# Values estimated by a neural network for known or invented materials

With ML-r²SCAN, we obtain for amorphous W75Mo25 (remark: a learned potential made the glass) a mass density (ρ) of 16.18 g/cc.

With ML-r2SCAN+rVV10, we obtain for a-Al19.5Ba12.2Si8.9O59.3 (remark: a learned potential made the glass) a mass density (ρ) of 3.72 g/cc.

Calculations on a-Al–Sr–Ca–O–N (28.5 at.% Al, 8.6 at.% Sr, 8.1 at.% Ca, 45.5 at.% O and 9.3 at.% N) with ML-r2SCAN+rVV10 (remark: a learned potential made the glass) yield a mass density (ρ) of 3.34 g/cc.

Calculations on a-WAl (atomic ratio W:Al = 79:21) with ML-r²SCAN (remark: a learned potential made the glass) yield a mass density (ρ) of 15.65 g/cc.

With ML-r2SCAN+rVV10, we obtain for amorphous Si57Na23Li20 oxide (remark: a learned potential made the glass) a mass density (ρ) of 2.35 g/cc.

With ML-r2SCAN+rVV10, we obtain for a-SiAsSbS (atomic ratio Si:As:Sb:S = 28:11:52:9) (remark: a learned potential made the glass) a mass density (ρ) of 4.92 g/cc.

Calculations on amorphous Si41Ti34Ta22Pd3 oxide with ML-r2SCAN+rVV10 (remark: a learned potential made the glass) yield a mass density (ρ) of 4.08 g/cc.

With ML-r2SCAN+rVV10, we obtain for a-Zr28.2Al6.2O65.6 (remark: a learned potential made the glass) a mass density (ρ) of 5.19 g/cc.

With ML-r2SCAN+rVV10, we obtain for amorphous Si65Sc23Al12 oxynitride with 15% N (remark: a learned potential made the glass) a mass density (ρ) of 2.81 g/cc.

With ML-r²SCAN, we obtain for a-IrZrCu (atomic ratio Ir:Zr:Cu = 72:15:13) (remark: a learned potential made the glass) a mass density (ρ) of 15.16 g/cc.

With ML-r2SCAN+rVV10, we obtain for a-AsSbTeSe (atomic ratio As:Sb:Te:Se = 20:35:20:25) (remark: a learned potential made the glass) a mass density (ρ) of 5.47 g/cc.

With ML-r2SCAN+rVV10, we obtain for amorphous Sb59Mg41 oxynitride with 54% N (remark: a learned potential made the glass) a mass density (ρ) of 5.03 g/cc.

Calculations on amorphous Pt60Fe18Ti10Mo12 with ML-r²SCAN (remark: a learned potential made the glass) yield a mass density (ρ) of 13.99 g/cc.

Calculations on a-GeSbSe (atomic ratio Ge:Sb:Se = 10:17:73) with ML-r2SCAN+rVV10 (remark: a learned potential made the glass) yield a mass density (ρ) of 4.66 g/cc.

Calculations on a-Hf–Al–O–N (30.1 at.% Hf, 9 at.% Al, 35.3 at.% O and 25.6 at.% N) with ML-r2SCAN+rVV10 (remark: a learned potential made the glass) yield a mass density (ρ) of 8.82 g/cc.

Calculations on amorphous W43Nb40Se17 oxide with ML-r2SCAN+rVV10 (remark: a learned potential made the glass) yield a mass density (ρ) of 4.62 g/cc.